Predictions of a model fitted to DFT for known or invented materials

## CuMg2InSe4 (Cm, No. 8)
ML-HSE06 hybrid DFT results
predicted band-gap energy: 0.97 eV

## Li4PaPt3Se7 (C2/c, No. 15)
ML-HSE06 hybrid DFT results
predicted band-gap energy: 1.07 eV